Pt6AuSn [P4/mmm] / ML-DFT-r2SCAN / elastic constant (C44): 60.3 GPa
Ba3LaSn4Pd2 [C2/m] / ML-DFT-r2SCAN / elastic constant (C44): 20.5 GPa
GaFe14Ge3Ru6 [Cm] / ML-DFT-r2SCAN / elastic constant (C44): 88.6 GPa
MoMg2 [Fd-3m] / ML-DFT-r2SCAN / elastic constant (C44): 65.1 GPa